# ML estimates for possibly hypothetical materials

formula, symmetry, system, functional, remark, result
Ag3Y3TeS8, R-3m, substitutional P on the S site (P_S), ML-DD-RSH-CAM, further charges may be stable, transition level above valence band (+1/0) 0.4 eV
(010) GaY3S6 surface, Pnnm, -, ML-r²SCAN, -, ionization energy 6.0 eV
Sc2TiAlN, P4/mmm, -, ML-r²SCAN, -, formation energy -1.1 eV per atom
a-Ga10Sb15Se75, -, -, ML-r²SCAN+rVV10, a learned potential made the glass, Young's modulus 19 GPa
SrInAs, P63/mmc, -, ML-r²SCAN+rVV10, -, shear modulus 27 GPa
Zn0.1875Cd0.8125Se/Hg0.375Cd0.625S0.25Te0.75 on CdTe(110), -, -, ML-HSE06 + spin-orbit coupling, this method failed a lab check, electron barrier from the first layer into the second 0.0 eV
crystalline N3Al gate electrode on a-ZrO2, -, -, ML-r²SCAN, a learned potential made the glass; this method failed a lab check, effective work function 4.0 eV
Ag2Si2O5, P1, -, ML-r²SCAN, -, hole mass 5 m_e